{"compound": "Si0.90625Sn0.09375/Si0.78125Ge0.1875Sn0.03125 interface (substrate: Si0.75Ge0.25(001))", "method": "ML-HSE06 + spin-orbit coupling", "remark": "this method failed a lab check", "band offset VBM(Si0.90625Sn0.09375) − VBM(Si0.78125Ge0.1875Sn0.03125) [eV]": 0.07}
{"compound": "Al0.875Ga0.125As/Si0.875Ge0.125 interface (substrate: Si0.5Ge0.5(001))", "method": "ML-HSE06 + spin-orbit coupling", "remark": "this method failed a lab check", "band offset VBM(Al0.875Ga0.125As) − VBM(Si0.875Ge0.125) [eV]": -0.29}